# ML estimates for materials that may not exist

With ML-r2SCAN, we obtain for the neutral Vac(N) defect in Ti3InN5 [P63/mmc] (N-rich conditions) a formation enthalpy of -0.16 eV.
Calculations on amorphous SiO2/HfO2 with an oxide layer of Pm, at 10.9×10¹⁴ cations/cm² with ML-r2SCAN (remark: a learned potential made the glass; this method failed a lab check; the HfO2 is largely crystalline) yield a ΔV_th of -0.546 V.
Calculations on Ta7Al7In2B21C [Amm2] with ML-r2SCAN yield a shear modulus G of 123 GPa.
With ML-r2SCAN, we obtain for Al6Zn2FePtRh [Amm2] a ħω_p of 3.75 eV.